These calculated values have been blurred a little, so none is exact.

If approximate DFT-r2SCAN is used for the N–Ta complex (N_O–Ta_Hf) in ferroelectric orthorhombic HfO2 (remark: some electrons of N_O–Ta_Hf(-3) may be the host's own), the resulting metastable transition level above valence band (-2/-3) is 4.7 eV.
What does approximate DFT-r2SCAN give for the energy relative to the main interface site (in place of Si, in the sixth atomic layer of Si) of In in place of Ge or Si at the interface of Si0.75Ge0.25 on Si(001) (1.69×10¹⁴ per cm²) (remark: the alloy is an ordered stand-in)? about 0.16 eV.
Here the transition level below conduction band (+2/+1) for the N–Y complex (N_O–Y_Ge) in hexagonal GeO2 (remark: N_O–Y_Ge can rearrange into a lower defect; the host may rearrange around N_O–Y_Ge(+1); the host may rearrange around N_O–Y_Ge(+2)) is given by approximate DFT-HSE06 as about 3.5 eV.
Turning to Mo alloyed with Ta (T = 650 K), the approximate DFT-r2SCAN segregation energy at the deepest site amounts to about -0.05 eV.
The short answer is that the approximate r²SCAN+rVV10 with HSE06 band edges electron barrier from the lower sheet into the upper for a PbBi2Te4/BiClTe van der Waals heterostructure is -0.5 eV.
Property: binding energy (positive if they attract) (between neutral defects); system: the Ga–Zn complex (Ga_Sn–Zn_Sn) in cassiterite (SnO2) (remark: the host may rearrange around Ga_Sn–Zn_Sn(0)); approximate DFT-HSE06 value: 1.96 eV.
Q: What is the approximate DFT-HSE06 binding energy (positive if they attract) (between neutral defects) for the Ge–Ti complex (Ge_Ga–Ti_Ga) in monoclinic Ga2O3? A: about 0.1 eV.
Question: For As_Ge in the film at the a-Ti0.50(Si,Ge)0.50/Si0.5Ge0.5 interface (wide sample 6, site 24, coordinated by 7 Ti), what is the segregation energy from the bulk in approximate r²SCAN (VASP, relaxed)? Answer: -1.4 eV.
Note that the approximate DFT-HSE06 binding energy (positive if they attract) (between neutral defects) for the vacancy–vacancy complex (Va_B–Va_N) in hexagonal BN (remark: v_B can rearrange into a lower defect) is 6.87 eV.
